Machine-learning estimates for materials that may not exist (not first-principles results):

We ran an ML model of a dielectric-dependent hybrid with spin–orbit coupling on the interface of La0.5Y0.5ScO3 with LaIn0.5Lu0.5O3, pseudomorphic on SrSnO3(001) (remark: this method failed a lab check) and found that its conduction band offset ΔEc (positive if lower in La0.5Y0.5ScO3) is 0.05 eV.
We ran an ML model of a dielectric-dependent hybrid with spin–orbit coupling on the interface of PbZr0.75Ti0.25O3 with La0.5Y0.5ScO3, pseudomorphic on Ca0.5Ba0.5HfO3(001) (remark: this method failed a lab check) and found that its conduction band offset ΔEc (positive if lower in PbZr0.75Ti0.25O3) is 2.14 eV.
When the interface of Ba0.5Sr0.5Sn0.5Ti0.5O3 with BiIn0.25Lu0.75O3, pseudomorphic on LaScO3(001) is calculated with an ML model of a dielectric-dependent hybrid with spin–orbit coupling (remark: this method failed a lab check), the conduction band offset ΔEc (positive if lower in Ba0.5Sr0.5Sn0.5Ti0.5O3) is 0.04 eV.
We ran an ML model of a dielectric-dependent hybrid with spin–orbit coupling on LaScO3/SrHfO3 on BiSc0.75Lu0.25O3(001) (remark: this method failed a lab check) and found that its conduction band offset ΔEc (positive if lower in LaScO3) is -0.34 eV.